ordered ZnSe$_{0.25}$S$_{0.75}$ (P321), zinc self-interstitial (Zn$_{i}$), in the growth that favours it most | ML-r2SCAN with HSE06 band edges (remark: further charges may be stable) | defect formation energy at mid-gap 1.84 eV
YScO$_{3}$(100) on a LiTaO$_{3}$(11-20) substrate | ML-r2SCAN+rVV10 with HSE06 band edges | VBO (YScO$_{3}$ − LiTaO$_{3}$) 0.47 eV
amorphous Si–N–O (65 at.% Si, 15 at.% N and 20 at.% O, 2.211 g/cc) | ML-r2SCAN+rVV10 (remark: a learned potential made the glass) | tensile modulus 108 GPa
Hf$_{2}$Pd contact on ZnO(10-10) | ML-r2SCAN with HSE06 band edges (remark: this method failed a lab check) | E$_{c}$ − E$_{F}$ at the interface -0.27 eV
ordered Cs$_{0.5}$Na$_{0.5}$ZnSb (P-3m1) | ML-r2SCAN+rVV10 | enthalpy of formation -0.47 eV per atom
Bi$_{4}$(As$_{2}$Se$_{6}$)$_{3}$ (P2$_{1}$/c) | ML-r2SCAN+rVV10 | conduction-band effective mass 0.78 m₀
C$_{8}$H$_{16}$Br$_{5}$NbO$_{2}$ (P-1) | ML-r2SCAN+rVV10 | predicted band gap 2.09 eV
Er$_{3}$Si$_{5}$ contact on c-BN(001) | ML-DFT (r2SCAN) | energy per unit interface area 2.86 J/m²
Co$_{2}$Mn$_{3}$O$_{8}$ (C2/m), (1 0 0) surface plane | an ML model of the study of adsorption in HSE06 (starting from r2SCAN's structures) | E$_{ads}$(H) from HSE06 -0.44 eV
amorphous Fe–Co–Hf (52 at.% Fe, 37 at.% Co and 11 at.% Hf) | ML-DFT (r2SCAN) (remark: a learned potential made the glass) | formation energy relative to the pure elements 0.02 eV per atom
amorphous Si-Al-O-N (cation ratio Si:Al = 76:24, N/(N+O) = 0.08) | ML-r2SCAN with HSE06's shift (remark: a learned potential made the glass; this method failed a lab check) | predicted optical gap E$_{opt}$ from Tauc extrapolation 6.38 eV
NiAl(110) on In2O3(0001) (corundum structure) | ML-r2SCAN+rVV10 (remark: this method failed a lab check) | work of interfacial separation per unit area 1.55 J/m²
SrCuTeF (P4/nmm) | ML-rev-vdW-DF2 | predicted band gap 1.54 eV
C$_{12}$H$_{23}$PSe (P-1), phosphorus self-interstitial (P$_{i}$) | ML-DD-RSH-CAM (remark: further charges may be stable) | trap level E$_{t}$ − E$_{v}$ (1+/0) 2.64 eV
ScGa$_{2}$ReAg$_{3}$ (Imma), (0 1 1) surface plane | ML-DFT (r2SCAN) | E$_{surf}$ 1.22 J/m²
amorphous Si79Co12P9 oxide | ML-r2SCAN+rVV10 (remark: a learned potential made the glass) | formation energy relative to the pure elements -2.82 eV per atom